At the ML-DFT (r2SCAN) level, a (001)-oriented surface of orthorhombic BaLaSi (barium lanthanum silicide) (Pnma) shows a surface energy γ of 0.5 J/m^2. At the ML-DFT (r2SCAN) level, the (100) surface of FeAs5 (I4/mcm) shows a surface energy γ of 0.5 J/m^2. At the ML-r²SCAN+rVV10 level, the (211) cubic Zr-Sn compound Zr4Sn3 surface (I-43d) shows a surface energy γ of 1.7 J/m^2. At the ML-DFT (r2SCAN) level, a (010)-oriented surface of orthorhombic CuAl2Sb3 (copper aluminum antimonide) (Imm2) shows a surface energy γ of 0.5 J/m^2.